Estimates for ideal, clean interfaces

Pbcn W$_{2}$C(010) deposited on I$\bar{4}$2d AgGaSe$_{2}$(101) by surrogate r²SCAN+rVV10 (remark: this method failed a lab check: work of separation) → work of separation 2.4 J m-2
P2$_{1}$/c MoO$_{2}$(010) deposited on Fm$\bar{3}$m Pt(110) by surrogate r²SCAN+rVV10 → work of separation 1.7 J m-2
Pnma ZrGe(010) deposited on P4$_{1}$32 Ta$_{3}$Al$_{2}$C(100) by surrogate r²SCAN+rVV10 → work of separation 3.2 J m-2
Pm$\bar{3}$m PrMg(111) deposited on P4$_{2}$/mnm TaO$_{2}$(101) by surrogate r²SCAN+rVV10 → work of separation 2.4 J m-2
R$\bar{3}$ ZnTiO$_{3}$(0001) deposited on F$\bar{4}$3m ZnTe(110) by surrogate r²SCAN+rVV10 → work of separation 0.5 J m-2
Pmmn Cu$_{3}$Al(100) deposited on P6$_{3}$/mmc Ti(10$\bar{1}$0) by surrogate r²SCAN+rVV10 → work of separation 3.7 J m-2
P2$_{1}$/c Ba$_{2}$TiO$_{4}$(10$\bar{1}$) deposited on F$\bar{4}$3m InAs(110) by surrogate r²SCAN+rVV10 → work of separation 1 J m-2
I4/mmm Sr4P2O(001) on P-3m1 La2O3(0001) by surrogate r²SCAN+rVV10 → work of separation 0.8 J m-2
SnO$_{2}$(100) covered by Cu$_{3}$Au(111) by surrogate r²SCAN+rVV10 (remark: this method failed a lab check: a work of adhesion's change between two substrates) → work of separation 1.3 J m-2
P$\bar{3}$m1 Ni$_{2}$In$_{3}$(01$\bar{1}$1) deposited on P$\bar{4}$m2 CdZnTe$_{2}$(001) [zincblende (100)] by surrogate r²SCAN+rVV10 (remark: this method failed a lab check: work of separation) → work of separation 0.9 J m-2
Pm-3m ZrRu(111) on P-3m1 MgI2(01-11) by surrogate r²SCAN+rVV10 (remark: this method failed a lab check: work of separation) → work of separation 1.6 J m-2
Cmcm TiSi$_{2}$(010) deposited on Ibam Ba$_{2}$ZnBi$_{2}$(010) by surrogate r²SCAN+rVV10 (remark: this method failed a lab check: work of separation) → work of separation 1.1 J m-2